ML-r²SCAN+rVV10 predicts that monoclinic Bi1 S3 Y1 in P2_1/m has an effective mass (holes) of 0.97 m_e.
ML-r²SCAN+rVV10 predicts that the Bi(0001)–CaTiO3(001) interface (remark: this method failed a lab check) has a W_sep of 0.35 J m⁻².
ML-r2SCAN gives triclinic Be6 Cd27 Ga2 S35 in P1 an effective mass (holes) of 2.22 m_e.
ML-r²SCAN+rVV10 with HSE06 band edges predicts that the W(110)–β-gallia-type Ga2O3(010) interface has a Φ_Bn of 0.57 eV.